Machine-learning estimates, not calculations

Compound & Theory & Remark & Work of separation W$_{sep}$ [J/m²] \\
\hline
Cmce Ga(001) on Fm-3m SrSe(100) & ML-estimated r²SCAN+rVV10 & this method failed a lab check: work of separation & 0.62 \\
film of NbSe$_2$(0001) (P6$_3$/mmc) on Mo$_2$C(101) (Pbcn) & ML-estimated r²SCAN+rVV10 & - & 2.4 \\
Fm-3m Th(100) on Pnna GeAsSe(001) & ML-estimated r²SCAN+rVV10 & this method failed a lab check: work of separation & 2.51 \\
Cmcm ScGe(111) on P42/mnm TiO2(100) & ML-estimated r²SCAN+rVV10 & this method failed a lab check: work of separation & 1.18 \\